Surrogate-model predictions

{"formula": "RbAgO(101) [I4/mmm] with a K3P(10-10) [P63/mmc] overlayer", "xc": "estimated r2SCAN+rVV10", "interfacial work of separation [J m-2]": 0.57}
{"formula": "P63/mmc La(0001) on P-3m1 PtSe2(0001)", "xc": "estimated r2SCAN+rVV10", "interfacial work of separation [J m-2]": 2.14}
{"formula": "Ni(100) [Fm-3m] with a LaH2(110) [Fm-3m] overlayer", "xc": "estimated r2SCAN+rVV10", "interfacial work of separation [J m-2]": 2.14}
{"formula": "Pt6Si5(001) [P21/m] with a Zr(10-11) [P63/mmc] overlayer", "xc": "estimated r2SCAN+rVV10", "interfacial work of separation [J m-2]": 4.33}
{"formula": "Pb2O3(10-1) [P21/c] with a LuN(100) [Fm-3m] overlayer", "xc": "estimated r2SCAN+rVV10", "interfacial work of separation [J m-2]": 1.78}
{"formula": "MgAl2Se4(0001) [R-3m] with a NiGe(101) [Pnma] overlayer", "xc": "estimated r2SCAN+rVV10", "remark": "this method failed a lab check: work of separation", "interfacial work of separation [J m-2]": 0.29}
{"formula": "RbNdO2(0001) [R-3m] with a CuAlTe2(001) [I-42d] overlayer", "xc": "estimated r2SCAN+rVV10", "interfacial work of separation [J m-2]": 0.48}
{"formula": "HfSiO4(101) [I41/amd] with a TaN(11-20) [P-6m2] overlayer", "xc": "estimated r2SCAN+rVV10", "remark": "this method failed a lab check: work of separation", "interfacial work of separation [J m-2]": 2.47}
{"formula": "P21/c Pd7Se2(100) on P6/mmm TaB2(0001)", "xc": "estimated r2SCAN+rVV10", "interfacial work of separation [J m-2]": 4.25}
{"formula": "Pm-3m SrTiO3(100) on R-3m NaRhO2(10-14)", "xc": "estimated r2SCAN+rVV10", "interfacial work of separation [J m-2]": 1.53}
{"formula": "Pnma Ru4Si3(001) on Cmc21 Bi2SiO5(110)", "xc": "estimated r2SCAN+rVV10", "remark": "this method failed a lab check: work of separation", "interfacial work of separation [J m-2]": 2.07}
{"formula": "HoAuSn(110) [F-43m] with a Nb4O5(100) [P42/nmc] overlayer", "xc": "estimated r2SCAN+rVV10", "remark": "this method failed a lab check: work of separation", "interfacial work of separation [J m-2]": 3.23}
{"formula": "CdSnAs2(110) [I-42d] with a NbN(100) [Fm-3m] overlayer", "xc": "estimated r2SCAN+rVV10", "remark": "this method failed a lab check: work of separation", "interfacial work of separation [J m-2]": 1.19}
{"formula": "Fd-3m HfW2(110) on F-43m BP(110)", "xc": "estimated r2SCAN+rVV10", "remark": "this method failed a lab check: work of separation", "interfacial work of separation [J m-2]": 4.29}
{"formula": "R-3m KLaTe2(0001) on Pnma SnSe(100)", "xc": "estimated r2SCAN+rVV10", "interfacial work of separation [J m-2]": 0.27}
{"formula": "Pm-3m HfIr3(100) on Pnma Ba3GeO(010)", "xc": "estimated r2SCAN+rVV10", "remark": "this method failed a lab check: work of separation", "interfacial work of separation [J m-2]": 1.56}